# Estimates from a network trained on simulations for known or invented materials (not simulated directly)

CaCo4B4 (P42/n), (110) surface / ML-DFT-r2SCAN / H2O adsorption energy (r2SCAN) -1.0 eV